Surrogate-model predictions

estimated r2SCAN+rVV10 predicts that cubic ScB12 (110)/orthorhombic Zr2Se (100) has a work per unit area to separate the interface into two free surfaces of 2.64 J m⁻². estimated r2SCAN+rVV10 predicts that tetragonal Ni3P (110)/cubic Xe (100) (remark: this method failed a lab check: work of separation) has a work per unit area to separate the interface into two free surfaces of 0.25 J m⁻². estimated r2SCAN+rVV10 gives P6/mmm LaGa2(10-11) on I-42d CdSnAs2(110) (remark: this method failed a lab check: work of separation) a work per unit area to separate the interface into two free surfaces of 1.41 J m⁻². estimated r2SCAN+rVV10 gives Rh (111) on top of Ti-terminated Ti2AlC (0001) (211 MAX type) (remark: this method has passed no lab check, and failed one on pairs that react) a reversible work per unit area to separate the interface into two free surfaces of 6.13 J m⁻². estimated r2SCAN+rVV10 gives tetragonal Nb3B2 (100)/C15 HfMo2 (111) a work per unit area to separate the interface into two free surfaces of 5.12 J m⁻². estimated r2SCAN+rVV10 gives cubic SnTe (100)/trigonal SnSe2 (0001) a work per unit area to separate the interface into two free surfaces of 0.33 J m⁻². estimated r2SCAN+rVV10 gives cubic ZrRh3 (110)/tetragonal TiSb2 (112) a work per unit area to separate the interface into two free surfaces of 3.68 J m⁻². estimated r2SCAN+rVV10 predicts that C15 HfMo2 (100)/cubic LuMg (100) has a work per unit area to separate the interface into two free surfaces of 4.25 J m⁻². estimated r2SCAN+rVV10 predicts that Fd-3m LiZn(111) on R-3m Bi4Se3(0001) has a work per unit area to separate the interface into two free surfaces of 1.02 J m⁻². estimated r2SCAN+rVV10 predicts that bcc W (110)/tetragonal SrCu2O2 (100) (remark: this method failed a lab check: work of separation) has a work per unit area to separate the interface into two free surfaces of 2.12 J m⁻². estimated r2SCAN+rVV10 gives monoclinic TaSb2 (001)/hexagonal Cd (0001) a work per unit area to separate the interface into two free surfaces of 1.72 J m⁻². estimated r2SCAN+rVV10 predicts that Cmcm SrSn(010) on Fm-3m CoSi2(111) has a work per unit area to separate the interface into two free surfaces of 1.45 J m⁻². estimated r2SCAN+rVV10 gives P212121 BeO2H2(011) on P42/mnm GeO2(100) a work per unit area to separate the interface into two free surfaces of 1.11 J m⁻². estimated r2SCAN+rVV10 gives Fm-3m LiI(111) on P-3m1 CaMg2Bi2(0001) a work per unit area to separate the interface into two free surfaces of 0.5 J m⁻². estimated r2SCAN+rVV10 gives hexagonal TaB2 (0001)/trigonal CaMg2N2 (0001) (remark: this method failed a lab check: work of separation) a work per unit area to separate the interface into two free surfaces of 1.89 J m⁻². estimated r2SCAN+rVV10 gives monoclinic Nb2O5 (100)/trigonal GaPO4 (10-10) a work per unit area to separate the interface into two free surfaces of 1.02 J m⁻². estimated r2SCAN+rVV10 predicts that Sr(001) on MoO2(010) (tugarinovite structure) (remark: this method has passed no lab check, and failed one on pairs that react) has a reversible work per unit area to separate the interface into two free surfaces of 2.25 J m⁻². estimated r2SCAN+rVV10 predicts that Cd (0001) on top of Mo5Si3 (101) (W5Si3 type) (remark: this method has passed no lab check, and failed one on pairs that react) has a reversible work per unit area to separate the interface into two free surfaces of 2.17 J m⁻². estimated r2SCAN+rVV10 gives orthorhombic Ru5Si3 (100)/α-Ti3AlC2 (0001) a work per unit area to separate the interface into two free surfaces of 5.04 J m⁻². estimated r2SCAN+rVV10 predicts that Ca (111) on top of NaF (110) (rock salt type) (remark: this method failed a lab check: a work of adhesion's change between two substrates) has a reversible work per unit area to separate the interface into two free surfaces of 0.73 J m⁻². estimated r2SCAN+rVV10 gives B2 YAg (110)/rhombohedral Ni3S2 (01-12) a work per unit area to separate the interface into two free surfaces of 3.15 J m⁻². estimated r2SCAN+rVV10 predicts that P63/mmc Ti2GaN(10-11) on Pm-3m ScRh3(100) has a work per unit area to separate the interface into two free surfaces of 4.33 J m⁻². estimated r2SCAN+rVV10 gives P4/mmm NbIr(110) on P-62m TaN(11-20) a work per unit area to separate the interface into two free surfaces of 3.88 J m⁻². estimated r2SCAN+rVV10 gives tetragonal YSi2 (001)/L10 MnPt (001) a work per unit area to separate the interface into two free surfaces of 4.25 J m⁻².